glassy Al$_{0.54}$Si$_{0.31}$Sr$_{0.15}$O$_{1.58}$ / ML-r²SCAN+rVV10 (remark: a learned potential made the glass) / Young's modulus E: 90 GPa
Sm$_2$O$_2$Te (P$\bar{3}$m1), (10$\bar{1}$0) surface, from the bulk band edges / ML-r²SCAN (remark: 4f levels left out) / ionization energy: 4.87 eV
Cd(10$\bar{1}$0)/single-layer BiOI / ML-r²SCAN+rVV10 with HSE06 band edges (remark: this method failed a lab check) / n-type SBH: -0.42 eV
glassy Sn$_{0.44}$Al$_{0.34}$Zn$_{0.22}$O$_{1.61}$ / ML-r²SCAN (remark: a learned potential made the glass) / static dielectric constant: 12.6
Sr$_4$CaCuF$_{12}$ (R3) / ML-r²SCAN+U / heat of formation: -3.78 eV atom⁻¹
Zn$_3$Ga$_3$Cu$_3$SnSe$_2$S$_9$ (C222$_1$) / ML-r²SCAN+rVV10 (remark: without LO-TO splitting) / top zone-centre optical mode: 363 1/cm
amorphous Ta77Hf15Ge8 oxide / ML-r²SCAN+rVV10 (remark: a learned potential made the glass) / ρ: 7.50 g/cm^3
GaSb/In$_{0.4375}$Al$_{0.3125}$Ga$_{0.25}$As (substrate: In$_{0.375}$Al$_{0.625}$As(001)) / ML-HSE06 with spin–orbit coupling (remark: this method failed a lab check) / E$_c$(In$_{0.4375}$Al$_{0.3125}$Ga$_{0.25}$As) - E$_c$(GaSb): -0.50 eV
largely disordered Pb$_3$Al in contact with a-Al$_2$O$_3$, interfacial oxygen 7 nm⁻² / ML-r²SCAN (remark: a learned potential made the glass; this method failed a lab check) / gate electrode EWF: 4.80 eV
Fe$_2$GaGe (P$\bar{6}$m2) / ML-r²SCAN / heat of formation: 0.00 eV atom⁻¹
AlSb/In$_{0.3125}$Al$_{0.375}$Ga$_{0.3125}$Sb (substrate: InSb(110)) / ML-HSE06 with spin–orbit coupling (remark: this method failed a lab check) / E$_c$(In$_{0.3125}$Al$_{0.375}$Ga$_{0.3125}$Sb) - E$_c$(AlSb): -0.46 eV
β-Al$_{0.5}$In$_{0.25}$Ga$_{1.25}$O$_3$/β-AlGaO$_3$ (substrate: β-Al$_{1.5}$Ga$_{0.5}$O$_3$($\bar{2}$01)) / an ML model of a dielectric-dependent hybrid with spin–orbit coupling (remark: this method failed a lab check) / E$_c$(β-AlGaO$_3$) - E$_c$(β-Al$_{0.5}$In$_{0.25}$Ga$_{1.25}$O$_3$): 0.72 eV
Li$_8$N$_2$Te (I4$_1$md), C at the N position / ML-HSE (remark: further charges may be stable) / (0/-) acceptor level above the valence band: 1.91 eV
Al4Sb3P (P-43m), Sb and Al on each other's sites, charge: 0 / ML-r²SCAN / antisite pair formation energy (nearby sites): 2.49 eV
Sc4ZnCr2SeO12 (P1) / ML-HSE / optical dielectric constant: 4.61
TlHgI (P4/nmm) / ML-r²SCAN+rVV10 / m$_e$*: 0.257 m0
Sr2SiF8 (C2/m), (20-1) surface, from the bulk band edges / ML-r²SCAN / ionization energy: 9.16 eV
SrRh$_4$Sn$_6$ (I$\bar{4}$2m) / ML-PBEsol with spin–orbit coupling / room-temperature resistivity: 54 micro-ohm cm
MgSc$_2$Te$_4$ (R3m) / ML-r²SCAN and r²SCAN+rVV10 / static relative permittivity: 15.1
α-BaCu$_2$Se$_2$, Ni at the Cu position, in the growth limit that most favours this defect / ML-r²SCAN with HSE06 band edges (remark: further charges may be stable) / energy of defect formation with the Fermi level at the gap centre: 0.63 eV
TiNi2Sn (Fm-3m), (311) surface / ML-r²SCAN / γ$_{surf}$: 1.80 J/m^2
Mo$_6$Co$_7$ (R$\bar{3}$m), (10$\bar{1}$1) surface / ML-r²SCAN / workfunction: 4.39 eV
crystalline Ta$_3$Y in contact with a-ZrO$_2$, interfacial oxygen 2 nm⁻² / ML-r²SCAN (remark: a learned potential made the glass; this method failed a lab check) / gate electrode EWF: 3.59 eV
InP (F-43m), V on In's site / ML-HSE (remark: further charges may be stable) / (0/-) acceptor level above the valence band: 1.44 eV